Compound	Theory	Gibbs energy of GB segregation [eV]
Ag alloyed with Tc (T = 550 K)	ML-DFT (r2SCAN)	0.0
Co alloyed with Sn (T = 450 K)	ML-DFT (r2SCAN)	-0.7
Cu alloyed with Rh (T = 900 K)	ML-DFT (r2SCAN)	-0.1
Au alloyed with O (T = 600 K)	ML-DFT (r2SCAN)	-0.4
Ir alloyed with In (T = 550 K)	ML-DFT (r2SCAN)	-0.8
Al alloyed with Cl (T = 850 K)	ML-DFT (r2SCAN)	-1.4
Al alloyed with La (T = 700 K)	ML-DFT (r2SCAN)	-1.8
Al alloyed with Ta (T = 500 K)	ML-DFT (r2SCAN)	-0.3